Surrogate-model predictions

## P63/mmc PtSb(10-10) on Fm-3m LaN(100)
surrogate r2SCAN+rVV10 results
remark: this method failed a lab check: work of separation
work per unit area to separate the interface into two free surfaces: 0.83 J/m^2

## Fm-3m Rh(110) on P-4m2 Si3Ge(110) [diamond structure (100)]
surrogate r2SCAN+rVV10 results
remark: this method failed a lab check: work of separation
work per unit area to separate the interface into two free surfaces: 5.07 J/m^2

## R-3m Y₂C (0001)/F-43m SiC (110) interface
surrogate r2SCAN+rVV10 results
remark: this method failed a lab check: work of separation
work per unit area to separate the interface into two free surfaces: 3.36 J/m^2

## P6₃/mmc V₂GaC (10-10)/F-43m InP (110) interface
surrogate r2SCAN+rVV10 results
remark: this method failed a lab check: work of separation
work per unit area to separate the interface into two free surfaces: 1.1 J/m^2

## I4/mcm RbN3(100) on I-42d CuPN2(110)
surrogate r2SCAN+rVV10 results
work per unit area to separate the interface into two free surfaces: 0.62 J/m^2

## Pm-3m NbIr₃ (100)/P-3m1 Ba₃MgNb₂O₉ (01-11) interface
surrogate r2SCAN+rVV10 results
remark: this method failed a lab check: work of separation
work per unit area to separate the interface into two free surfaces: 3.34 J/m^2

## Fm-3m SrCl₂ (111)/Pnnm FeAs₂ (101) interface
surrogate r2SCAN+rVV10 results
work per unit area to separate the interface into two free surfaces: 0.36 J/m^2

## P6₃/mmc BaNiO₃ (10-10)/P-3m1 Ba₃MgNb₂O₉ (0001) interface
surrogate r2SCAN+rVV10 results
work per unit area to separate the interface into two free surfaces: 1.61 J/m^2